Estimates, from a fitted model

# ML-estimated a lattice parameter [Å]; ML-estimated thermal conductivity κ [W/(m K)]; ML-estimated shear modulus μ [GPa]
P4/nmm Fe1.02Se0.6Te0.4: 3.87 3.5 19.2
P-31c CoFeP8: 6.7 12 117
F-43m RhAlEr2: 8.1 11 27.2
P-62m AgInGd: 7.8 12 33.2
P4/nmm LaCr0.95Fe0.05AsO: 4.05 2.8 35.4
P4/nmm AlNiRh: 3.55 20 76
I4/mmm PrCr2Si2: 3.99 9 63
R-3m Ta2Mo2O10.8Se0.2: 5.99 2.9 27.5
I4/m Sc5As4Sb: 6.6 15 53
Fm-3m Pt0.91Rh0.09: 6.8 51 68
P-3 Tl2SnSi2S6: 8.3 0.65 12.4
I-42d CsMg4As3O12: 8.0 2.8 41.5
P4/n Ce9P5O5: 6.28 2.3 45.6
P63/mmc Ta2SC: 3.24 25 101
P-43n Fe3Li4Si3IO12: 8.7 3.8 37.5
R-3c Ru6Cd2S11: 8.8 5.3 49.5
R-3m Co3Ba: 4.80 10 22.3
Im-3m V3NaBa4O12: 7.2 1.7 34.8
P63mc GdCr0.03Ge0.97F: 4.33 4.3 40.3
Pm-3m S0.8Se0.2Nb: 4.78 13 80
P41212 Cr2TmC4: 6.7 8 101
Fm-3m PdCoK2F6: 6.7 2.9 30.8
P63mc Pr3Se4O12F: 10.0 1.3 26.8
I4/mmm Eu4As0.4P1.6O: 4.94 1.4 33.9
I4132 Mo2Mg3Ca3O12: 8.2 3.0 64
I41/amd Rb4SbCl12N: 10.5 0.59 5.9
P63mc CeGeGa0.9Al0.1: 4.60 1.8 44.8
Pm-3m CuAg3: 3.75 340 34.2
P4/nmm HfSiAgAs: 3.80 15 63
I4/mmm Co2ZnP2: 3.67 20 74
Fm-3m CoNa2O2F: 4.34 3.5 42.5
Fd-3m BiAg2: 7.8 23 20.7